Values estimated by a neural network for possibly hypothetical materials (not first-principles results)

| crystal | symmetry | method | interband ε2 (1.25 eV) |
|---|---|---|---|
| Ta5Ni4Rh | P4/mmm | ML-DFT (r2SCAN) | 32.7 |
| Te2AuZn4 | R-3m | ML-DFT (r2SCAN) | 11.2 |
| Ca1 Rh3 Sn2 | P6mm | ML-DFT (r2SCAN) | 22.4 |
| CaCuBi2 | Cmcm | ML-r2SCAN+rVV10 | 12.0 |